At the ML-r2SCANh level, Ti2Ta2O9 (space group Pmmn) shows a static dielectric constant ε0 of 34.2.

According to ML-r2SCAN+rVV10 with HSE06 band edges, single-layer PtS2 supported on Co (10-10) (remark: this method failed a lab check) has an n-SBH of 1.31 eV.

According to ML-r2SCAN, Ti2TaGe6 (space group C222) has an enthalpy of formation of -0.34 eV per atom.

According to ML-r2SCAN+rVV10 with HSE06 band edges, single-layer ZrS3 supported on As (01-12) (remark: this method failed a lab check) has an n-SBH of 0.16 eV.

According to ML-RPBE, the (100) surface of BaAgBiS3 (space group P21/m) has a RPBE Ead(CO) of -0.13 eV.

At the ML-r2SCAN+rVV10 level, single-layer WS2 supported on Ir (111) shows a Wad (unrelaxed) of 1.19 J m-2.

According to ML-r2SCAN, Mg2SbN3 (space group Cmc21) has a static dielectric constant ε0 of 8.9.

At the ML-r2SCAN+rVV10 level, the (100) Mn5Ge surface (space group Cm) shows a specific surface energy of 1.65 J m-2.

At the ML model of the study of a defect (r2SCAN, against HSE06's band edges, with one trapped carrier's self-interaction removed) level, Na on K's site in K5BrO6 (space group C2/m) (remark: further charges may be stable) shows a defect formation energy at mid-gap under the most favorable growth conditions of -0.07 eV.

At the ML-r2SCAN level, the (112) surface of CaLaH3F2 (space group P-4m2) shows a specific surface energy of 0.62 J m-2.

At the ML-r2SCAN level, a-Si-Sc-Ti-O (cation ratio Si:Sc:Ti = 71:21:8) (remark: a learned potential made the glass) shows an estimated bandgap energy with band tails included of 3.57 eV.

At the ML-r2SCAN with HSE06 band edges level, RhSn2 deposited on InAlAs2 (001) (remark: this method failed a lab check) shows an n-SBH of 0.61 eV.

At the ML-r2SCAN+rVV10 level, scandium arsenide (space group F-43m) shows an isotope-pure κph at T = 300 K, averaged over directions (BTE, r2SCAN) of 13.2 W/(m·K).

At the ML-r2SCAN level, La2Pt3Cu (space group Fmmm) shows a plasma energy ħω_p of 3.16 eV.

According to ML-HSE06, VReO6 (space group P1) has an estimated band gap of 3.11 eV.

At the ML-r2SCAN+rVV10 level, amorphous Ge11Sb20S49Se20 (remark: a learned potential made the glass) shows a dens. of 3.75 g/cm3.

According to ML-r2SCAN+rVV10, the neutral Va_V defect in Ta3VS8 (space group Pmm2) (under vanadium-rich conditions) has an energy of formation of 5.17 eV.

According to ML-r2SCAN, amorphous Si70La16Ge14 oxynitride with 30% N (remark: a learned potential made the glass) has an energy of formation of -2.33 eV per atom.

At the ML-r2SCAN level, a neutral Rh vacancy in Ru3Rh4Al (space group Im-3m) (Rh-rich) shows an energy of formation of 1.97 eV.

According to ML-r2SCAN, a-Mg-Si-Sr-Ti-O (cation ratio Mg:Si:Sr:Ti = 60:25:10:5) (remark: a learned potential made the glass) has an energy of formation of -2.98 eV per atom.

At the ML-r2SCAN level, the (001) SrYH2Pd5Pt surface (space group Cmm2) shows a specific surface energy of 1.24 J m-2.

At the ML-r2SCAN level, Ca3Mg2Pt9 (space group Immm) shows a plasma energy ħω_p of 3.49 eV.

At the ML-r2SCAN+rVV10 with HSE06 band edges level, Cmcm BaPd(010) on Pa-3 RuS2(100) (remark: this method failed a lab check) shows an n-SBH of 0.07 eV.

According to ML-r2SCAN with hybrid band edges, the interface between a-Al0.8Sc0.2O1.5 and Ge (remark: a learned potential made the glass; this method failed a lab check) has a CBO (insulator relative to the semiconductor) of 2.92 eV.